Surrogate-model predictions

* monoclinic ZrO2, nearest-neighbor Si_Zr–W_Zr pair: ML-predicted DFT-HSE06 (remark: shallow levels aren't counted) transition level ε(2+/+) measured down from the CBM 1.97 eV
* HfZrO4 in Pc, #7, nearest-neighbor Ge_Hf–Zn_Zr pair, ordered mixed crystal: ML-estimated DFT-HSE06 (remark: shallow levels aren't counted) transition level ε(-/2-) measured down from the CBM 4.29 eV
* monoclinic HfO2 in P21/c, B on Hf's site next to F on O's site: ML-estimated DFT-HSE06 (remark: shallow levels aren't counted) transition level ε(+/0) measured down from the CBM 4.98 eV
* 2H-AlN, nearest-neighbor Ge_Al–Sn_Al pair: estimated DFT-HSE06 (remark: shallow levels aren't counted) transition level ε(0/2-) measured down from the CBM 0.68 eV